Estimated by a model fitted to DFT

At the ML-HSE06 level, nitrogen at an interstitial site paired with a substitutional indium impurity at the silicon site (N_i–In_Si) in 4H-CSi (remark: shallow levels aren't counted) shows a transition level ε(1-/2-) measured from the VBM of 2.58 eV.
At the ML-HSE06 level, a substitutional iodine impurity at the oxygen site paired with a substitutional carbon impurity at the oxygen site (IO–CO) in monoclinic HfO2 (remark: shallow levels aren't counted) shows a transition level ε(3+/2+) measured from the VBM of 2.52 eV.